ML estimates for materials that may not exist (not simulated directly).

We ran ML-r²SCAN on orthorhombic Hg2MgO3 (Cmc21, No. 36) and found that its ν of the strongest IR band is 453 cm-1.

When monoclinic CuCdGd2Ba2F14 (P21, No. 4) is calculated with ML-r²SCAN+U and HSE06, the ν of the strongest IR band is 319 cm-1.

We ran ML-r²SCAN+rVV10 and r²SCAN on Mg5TeS4 (I4/m) and found that its ν of the strongest IR band is 228 cm-1.

When monoclinic Pb3O6Cr (P21/m, No. 11) is calculated with ML-r²SCAN+rVV10 and r²SCAN, the ν of the strongest IR band is 829 cm-1.

When tetragonal YSF (yttrium fluorosulfide) (P4/nmm, No. 129) is calculated with ML-r²SCAN, the ν of the strongest IR band is 219 cm-1.

We ran ML-r²SCAN on tetragonal AlPd2Hf2Sb (I-42d, No. 122) and found that its ν of the strongest IR band is 225 cm-1.

We ran ML-r²SCAN on triclinic ordered K0.5Rb0.5MnO4 (P-1, No. 2) and found that its ν of the strongest IR band is 900 cm-1.

When rhombohedral CdGa2O4 (cadmium gallate) (R3m, No. 160) is calculated with ML-r²SCAN, the ν of the strongest IR band is 348 cm-1.

We ran ML-r²SCAN on tetragonal BeZnSe2 (I-42d, No. 122) and found that its ν of the strongest IR band is 470 cm-1.

When triclinic Ba3AcO6H3 (P-1, No. 2) is calculated with ML-r²SCAN, the ν of the strongest IR band is 301 cm-1.

We ran ML-r²SCAN+rVV10 and r²SCAN on triclinic Te7WS2O14F16 (P-1, No. 2) and found that its ν of the strongest IR band is 925 cm-1.

When monoclinic PtMgGa2O6 (P21/c, No. 14) is calculated with ML-r²SCAN, the ν of the strongest IR band is 558 cm-1.

When monoclinic Nb2FeMg2O8 (C2/c, No. 15) is calculated with ML-r²SCAN+U and HSE06, the ν of the strongest IR band is 550 cm-1.

We ran ML-r²SCAN on monoclinic LiLaP4O12 (lithium lanthanum tetraphosphate) (C2/c, No. 15) and found that its ν of the strongest IR band is 1044 cm-1.

We ran ML-r²SCAN on α-rubidium oxalate and found that its ν of the strongest IR band is 1558 cm-1.

When monoclinic GaMgAgTe3 (Cm, No. 8) is calculated with ML-r²SCAN+rVV10 and r²SCAN, the ν of the strongest IR band is 245 cm-1.